Y3Co6Bi3Se5O10 (space group P-1)
functional: ML-r²SCAN
C66: 36.5 GPa

W3TeSe5 (space group Cmc21)
functional: ML-r²SCAN+rVV10
C66: 60.7 GPa

Y5Zn2Se2 (space group Cmce)
functional: ML-r²SCAN+rVV10
C66: 32.7 GPa

ReSiO₂ (space group P2/c, No. 13)
functional: ML-r²SCAN+U
C66: 81.0 GPa

YHf2Al7Si (space group Pm)
functional: ML-r²SCAN
C66: 84.7 GPa

PdLa₄S₇ (space group C2/m, No. 12)
functional: ML-r²SCAN
C66: 29.2 GPa

Sr2RuInN (space group P4/mmm)
functional: ML-r²SCAN
C66: 16.1 GPa

PtRhNi₂Ge₂ (space group P4mm, No. 99)
functional: ML-r²SCAN
C66: 97.5 GPa